Surrogate-model predictions

Calculations on Pm-3m HoTl(100) on Fm-3m Ag(111) with estimated r2SCAN+rVV10 yield a work of separation of 2.31 J m-2.
With estimated r2SCAN+rVV10, we obtain for W(110) [Im-3m]/cubic Co₂FeAl(100) a work of separation of 5.16 J m-2.
With estimated r2SCAN+rVV10, we obtain for hexagonal Pd₂Ge(10-10)/cubic TiRu(100) a work of separation of 4.24 J m-2.
With estimated r2SCAN+rVV10, we obtain for cubic RuTe₂(110)/orthorhombic NaAlF₄(010) a work of separation of 0.21 J m-2.
Calculations on Al(001) in contact with NbSi₂(11−21) with estimated r2SCAN+rVV10 (remark: this method has passed no lab check, and failed one on pairs that react) yield a work of separation of 2.58 J m-2.
With estimated r2SCAN+rVV10, we obtain for hexagonal TaS₂(0001)/monoclinic Al₂O₃(100) (remark: this method failed a lab check: work of separation) a work of separation of 0.36 J m-2.
With estimated r2SCAN+rVV10, we obtain for orthorhombic YF₃(010)/orthorhombic SiB₃(100) a work of separation of 1.15 J m-2.
Calculations on cubic Fe(110)/orthorhombic Ti₆Ge₅(110) with estimated r2SCAN+rVV10 yield a work of separation of 4.4 J m-2.
Calculations on I4/mcm CuAl2(101) on Cmcm YGe(111) with estimated r2SCAN+rVV10 yield a work of separation of 1.97 J m-2.
Calculations on cubic VRh₃(110)/tetragonal ZnGa₂Se₄(100) with estimated r2SCAN+rVV10 (remark: this method failed a lab check: work of separation) yield a work of separation of 2.02 J m-2.
With estimated r2SCAN+rVV10, we obtain for Pnnm FeSe2(010) on P21/m TiS3(001) a work of separation of 0.31 J m-2.
With estimated r2SCAN+rVV10, we obtain for rhombohedral Bi₄Se₃(0001)/hexagonal SrAgP(0001) (remark: this method failed a lab check: work of separation) a work of separation of 0.96 J m-2.
With estimated r2SCAN+rVV10, we obtain for P63/mmc La(0001) on P63/mcm Mn5Ge3(10-10) a work of separation of 2.51 J m-2.
With estimated r2SCAN+rVV10, we obtain for cubic TmMg(100)/cubic Cu₁₅Si₄(110) a work of separation of 3.24 J m-2.
Calculations on orthorhombic ScAlN₂(110) [wurtzite (10-10)]/trigonal CaZn₂As₂(10-11) with estimated r2SCAN+rVV10 yield a work of separation of 1.26 J m-2.
With estimated r2SCAN+rVV10, we obtain for Imm2 Cu2SnTe3(010) on P4/nmm BaZrN2(001) (remark: this method failed a lab check: work of separation) a work of separation of 0.76 J m-2.
Calculations on cubic HoTe(100)/monoclinic Ni₃Sn₄(001) with estimated r2SCAN+rVV10 yield a work of separation of 1.46 J m-2.
Calculations on cubic NbRh₃(100)/tetragonal CuAlSe₂(101) with estimated r2SCAN+rVV10 (remark: this method failed a lab check: work of separation) yield a work of separation of 2.22 J m-2.
Calculations on cubic Ag(100)/orthorhombic Ag₂SeO₄(001) with estimated r2SCAN+rVV10 (remark: this method failed a lab check: work of separation) yield a work of separation of 1.22 J m-2.
With estimated r2SCAN+rVV10, we obtain for Au(111) in contact with Ni₂Si(101) (remark: this method has passed no lab check, and failed one on pairs that react) a work of separation of 2.74 J m-2.
With estimated r2SCAN+rVV10, we obtain for orthorhombic W₂C(010)/tetragonal CuGaSe₂(101) (remark: this method failed a lab check: work of separation) a work of separation of 2.41 J m-2.
Calculations on orthorhombic Fe₃Al₂Si₄(001)/rhombohedral NaYS₂(0001) with estimated r2SCAN+rVV10 (remark: this method failed a lab check: work of separation) yield a work of separation of 0.4 J m-2.
Calculations on orthorhombic RuB₂(100)/rhombohedral Al₂O₃(0001) with estimated r2SCAN+rVV10 (remark: this method failed a lab check: work of separation) yield a work of separation of 1.4 J m-2.
With estimated r2SCAN+rVV10, we obtain for cubic YB₁₂(100)/trigonal CaSb₂O₆(10-12) (remark: this method failed a lab check: work of separation) a work of separation of 2.2 J m-2.